Surrogate-model predictions for materials that may not exist (not first-principles results):

When the point defect Ga_Si in ordered BeSn0.5Si0.5As2 [I-4, tetragonal] is calculated with ML-r2SCAN with HSE06 band edges (remark: further charges may be stable), the (0/-1) defect level above the top of the valence band is 0.02 eV.